Q: What does ML-HSE06 hybrid DFT give for zirconium on the scandium site (ZrSc) in F3 Sc1 in P6₃/m (remark: further charges may be stable)?
A: The donor level (+/0) above E_v is 8.08 eV.

Q: What does ML-r2SCAN meta-GGA give for Pt1 Re2 Ta1 in Fm3̄m?
A: The ΔH_f is -0.13 eV atom⁻¹.

Q: What does ML-r2SCAN+rVV10 give for RuAl(110) on top of Ta-terminated aluminium diboride-type TaB₂(0001) (remark: this method failed a lab check)?
A: The ideal work of separation is 5.38 J m-2.

Q: What does ML-r2SCAN meta-GGA give for Li2 Mg3 Si1 Sr4 Te6 in Pm?
A: The effective mass of a hole (m*_h) is 0.76 m₀.

Q: What does ML-r2SCAN and r2SCAN+rVV10 give for Ba1 Te4 Y2 in Pnma?
A: The low-frequency dielectric constant is 15.0.

Q: What does ML-r2SCAN, quasi-harmonic to first order give for Na3 Np1 S6 U2 in C2/m?
A: The r²SCAN orientation-averaged coefficient of linear thermal expansion at room temperature is 15.9 10⁻⁶/K.

Q: What does ML-r2SCAN+rVV10 give for La2 Se3 Sn1 in C2/m?
A: The ΔH_f is -1.79 eV atom⁻¹.

Task: estimate the ML-r2SCAN meta-GGA result for the (213̄0) surface plane of Ca4 Cd1 S5 in P6₃mc.
Answer: surface energy γ 0.63 J m-2

Task: estimate the ML-HSE06 + spin-orbit coupling result for Al0.5Ga0.5Sb/AlAs0.5Sb0.5 on InP(110) (remark: this method failed a lab check).
Answer: VBO (Al₀.₅Ga₀.₅Sb relative to AlAs₀.₅Sb₀.₅) 0.77 eV

Q: What does ML-r2SCAN+rVV10 give for Rh(111) on top of Ca-terminated orthorhombic perovskite-type CaZrO₃(010) (remark: this method failed a lab check)?
A: The ideal work of separation is 1.33 J m-2.

Task: estimate the ML-r2SCAN meta-GGA result for Sb3Zr on amorphous ZrO2 (remark: a learned potential made the glass).
Answer: unrelaxed work of separation 1.03 J m-2

Task: estimate the ML-r2SCAN+rVV10 result for the (001) surface plane of O3 Pt2 in Cccm.
Answer: work function Φ 6.51 eV

Task: estimate the ML-r2SCAN meta-GGA result for Eu2 O7 V2 in C2/m.
Answer: shear modulus μ 29.2 GPa

Q: What does ML-r2SCAN meta-GGA give for Mg3 Si2 in R3̄c?
A: The bare plasma frequency ω_pl is 2.67 eV.

Task: estimate the ML-r2SCAN+U result for the (11̄1) surface plane of Ca1 Co2 O8 P2 in P1̄.
Answer: surface energy γ 0.60 J m-2

Q: What does ML-r2SCAN meta-GGA give for ZnAl2SnSb4 in R3?
A: The electronic contribution to the dielectric constant is 13.0.